Approximate values from a learned model for real and hypothetical materials.

We ran ML-r2SCAN meta-GGA on an ErTa3Co2(11-21) slab (space group P6/mmm, hexagonal) and found that its adsorption energy of H2O by r2SCAN is -1.08 eV. When a Cu15Ge4(111) slab (space group I-43d, cubic) is calculated with ML-r2SCAN meta-GGA, the adsorption energy of S by r2SCAN is -1.43 eV. We ran an ML model of the study of adsorption in HSE06 (starting from r²SCAN's structures) on an Au2Bi3(10-10) slab (space group P63/mmc, hexagonal) and found that its adsorption energy of S by HSE06 is 0.03 eV. When a CaAg2Bi2(102) slab (space group P4/nmm, tetragonal) is calculated with ML-RPBE, the adsorption energy of N by RPBE is 1.31 eV. We ran ML-r2SCAN meta-GGA on a Hf3Ru4Zn(102) slab (space group P4/mmm, tetragonal) and found that its adsorption energy of H by r2SCAN is -1.08 eV. We ran an ML model of the study of adsorption in HSE06+D4 (starting from r²SCAN's structures) on the (100) surface of SrIrGa2 (space group Cmcm) and found that its adsorption energy of O by HSE06+D4 is -1.30 eV. We ran ML-r2SCAN meta-GGA on a Pt2VGe(011) slab (space group Pmma, orthorhombic) and found that its adsorption energy of S by r2SCAN is -1.79 eV. We ran ML-r2SCAN meta-GGA on a MgPdAg14(013) slab (space group Amm2, orthorhombic) and found that its adsorption energy of NH2 by r2SCAN is -0.07 eV. When the (01-18) surface of Ti4Mn3Al (space group R-3m) is calculated with ML-RPBE, the adsorption energy of CO by RPBE is -2.28 eV. We ran ML-r2SCAN meta-GGA on a SrY3Si4(031) slab (space group Pmmn, orthorhombic) and found that its adsorption energy of H by r2SCAN is -0.65 eV. When a La4CoNi(001) slab (space group P21/m, monoclinic) is calculated with ML-RPBE, the adsorption energy of H by RPBE is -0.66 eV. When a CoNi4In(103) slab (space group P4/mmm, tetragonal) is calculated with ML-RPBE, the adsorption energy of S by RPBE is -1.77 eV.